Machine-learning estimates, not calculations

formula; theory; remark; ideal work of separation [J/m²]
Ce(001) on Si-ended W5Si3(110) (W5Si3 structure); ML-predicted r²SCAN+rVV10; this method has passed no lab check, and failed one on pairs that react; 2.92
Ni(001) on top of Ti2N(111); ML-predicted r²SCAN+rVV10; this method has passed no lab check, and failed one on pairs that react; 3.95
Zn(0001) on top of Ta2B(101); ML-predicted r²SCAN+rVV10; this method has passed no lab check, and failed one on pairs that react; 3.23
SrTl(100) (Pm-3m) grown on W(110) (Im-3m); ML-predicted r²SCAN+rVV10; -; 2.6
I-42d CdGeAs2(100) on R-3m NaRhO2(0001); ML-predicted r²SCAN+rVV10; -; 0.87
TaN(11-20) (P-6m2) grown on Be(0001) (P63/mmc); ML-predicted r²SCAN+rVV10; -; 3.2
LaH2(110) (Fm-3m) grown on Mg2Si(111) (Fm-3m); ML-predicted r²SCAN+rVV10; this method failed a lab check: work of separation; 1.22
Zr(0001) on top of Mo2C(111); ML-predicted r²SCAN+rVV10; this method has passed no lab check, and failed one on pairs that react; 4.33
Fd-3m LaNi2(100) on I4/mcm Ba3TiS5(001); ML-predicted r²SCAN+rVV10; this method failed a lab check: work of separation; 1.03
MgPd(100) (Pm-3m) grown on CuS(0001) (P63/mmc); ML-predicted r²SCAN+rVV10; -; 2.16
I41/amd Sn(101) on Pm-3m LiTl(100); ML-predicted r²SCAN+rVV10; -; 1.28
MoTe2(0001) (P63/mmc) grown on CuAlS2(101) (I-42d); ML-predicted r²SCAN+rVV10; -; 0.28
Pa-3 PdSb2(110) on R-3m CuRhO2(10-14); ML-predicted r²SCAN+rVV10; this method failed a lab check: work of separation; 1.88
NbN(10-12) (P-6m2) grown on NbB2(10-11) (P6/mmm); ML-predicted r²SCAN+rVV10; -; 3.59
P-6m2 MoC(10-10) on Pm-3m HoMg(100); ML-predicted r²SCAN+rVV10; -; 4.01
CuAl2(110) (I4/mcm) grown on ZrRh3(111) (Pm-3m); ML-predicted r²SCAN+rVV10; -; 4.48
FeAs2(001) (Pnnm) grown on AlN(10-10) (P63mc); ML-predicted r²SCAN+rVV10; -; 1.75
Ni2Ge(100) (Pnma) grown on TaSb2(001) (C2/m); ML-predicted r²SCAN+rVV10; -; 3.02
Fm-3m Al(100) on P-3m1 Sm2O2S(01-11); ML-predicted r²SCAN+rVV10; this method failed a lab check: work of separation; 1
ZrRu(111) (Pm-3m) grown on ZnS(100) (F-43m); ML-predicted r²SCAN+rVV10; this method failed a lab check: work of separation; 2.72
Dy(10-10) (P63/mmc) grown on Co2FeAl(100) (Fm-3m); ML-predicted r²SCAN+rVV10; -; 3.61
Fm-3m PtSn2(111) on P-6m2 NbN(10-10); ML-predicted r²SCAN+rVV10; -; 0.9
I41md TaP(001) on P21/c TaON(100); ML-predicted r²SCAN+rVV10; this method failed a lab check: work of separation; 3.41
SrAg5(0001) (P6/mmm) grown on AgBr(110) (Fm-3m); ML-predicted r²SCAN+rVV10; this method failed a lab check: work of separation; 1.37
TbN(100) (Fm-3m) grown on TiS3(101) (P21/m); ML-predicted r²SCAN+rVV10; -; 0.91
P4/mmm TiAl(101) on Pm-3n V3Ge(100); ML-predicted r²SCAN+rVV10; -; 3.97
LuPd(110) (Pm-3m) grown on ThO2(111) (Fm-3m); ML-predicted r²SCAN+rVV10; this method failed a lab check: work of separation; 1.48
Fm-3m Pt(100) on I-42m Cu2CdSiTe4(110); ML-predicted r²SCAN+rVV10; this method failed a lab check: work of separation; 2.4
Im-3m Nb(111) on I4/mmm Na2HgO2(110); ML-predicted r²SCAN+rVV10; this method failed a lab check: work of separation; 3.56
RuAl(100) (Pm-3m) grown on PtO2(010) (Pnnm); ML-predicted r²SCAN+rVV10; this method failed a lab check: work of separation; 4.14
Ti3AlN(111) (Pm-3m) grown on KMnF3(111) (Pm-3m); ML-predicted r²SCAN+rVV10; this method failed a lab check: work of separation; 2.6
I4/mcm Nb5Ge3(110) on Fmmm Cs2P3(001); ML-predicted r²SCAN+rVV10; this method failed a lab check: work of separation; 0.42